| crystal | symmetry | functional | highest plasma frequency [eV] |
|---|---|---|---|
| FeMg2Ca5 | I4/mcm, #140 | ML-r2SCAN meta-GGA | 2.69 |
| PdSr2Si3 | P6/mmm, #191 | ML-r2SCAN meta-GGA | 3.46 |
| Y8Ag3Sb3Pb4 | P4/mmm, #123 | ML-r2SCAN meta-GGA | 2.78 |
| Au4Na3Sb2 | C2/m, #12 | ML-r²SCAN+rVV10 | 4.78 |
| Ti8O2W3 | C2/m, #12 | ML-r2SCAN meta-GGA | 2.75 |
| Mg2PdZn3 | Fmmm | ML-r2SCAN meta-GGA | 7.45 |
| Ag5Y2 | Ibam, #72 | ML-r2SCAN meta-GGA | 3.87 |
| ZrMgGa2 | Cmcm | ML-r2SCAN meta-GGA | 4.26 |